Estimates, from a fitted model

Columns: ML-estimated θ_D [K]; ML-estimated formation enthalpy [eV/atom]; ML-estimated bulk modulus [GPa]; ML-estimated modulus of rigidity [GPa]
TaNbCrN3: 580 -1.06 299 181
LaMn4Co3O12: 560 -2.02 189 90
Zn(AuS)2: 170 -0.33 65 18.8
La5As3: 220 -1.30 65 33.3
HoS2SiC: 320 -1.16 63 34.1
KCaF3: 420 -3.74 50 28.1
Pd0.2Mn0.8F2: 360 -2.70 85 30.0
ZnTe2: 210 -0.34 47.3 21.9
SrZnSn (space group Pnma): 260 -0.51 43.5 30.9
Sn2GaSbS5: 220 -0.55 28.7 17.3
Er2NiSn6: 240 -0.52 71 37.6
Lu0.27Sc0.73MnGe: 370 -0.66 104 63
Dy6Mg2Co3Ge7: 320 -0.75 92 59
NdCdCu4: 270 -0.22 97 39.8
BaRh2Ge2: 260 -0.78 67 42.6
CrTe0.84Sb0.16: 200 -0.31 49.7 23.5
CsCdAuSe2: 120 -0.79 19.8 9.5
V5Se4 (space group I4/m): 330 -0.79 84 49.8
BNiMo: 590 -0.39 292 150
YMn0.14Fe1.86Si2: 460 -0.63 131 69
Ho4NiRu: 190 -0.38 67 21.5
PdGe3As2: 300 -0.19 92 40.6
Si13Sr (space group Fm-3c): 510 -0.07 84 50.1
AlF: 490 -2.57 57 40.0